Learned estimates of DFT results for possibly hypothetical materials

ML-DFT-HSE06 gives GaSnTaO6 (P-31c, No. 163) an estimated direct gap Eg,dir with spin-orbit coupling included of 4.6 eV.
ML-GW (G0W0@HSE06) gives antimony sulfide (P-43m, No. 215) an estimated direct gap Eg,dir with spin-orbit coupling included of 2.5 eV.